Surrogate-model predictions

Q: What does estimated HSE give for In on Ga's site next to Sr on Ga's site in wurtzite GaN (P63mc)?
A: The pairing energy for (In_{Ga}-Sr_{Ga}) (q = -1) formed from In_{Ga} (q = 0) + Sr_{Ga} (q = -1) (positive means attraction) is -0.07 eV.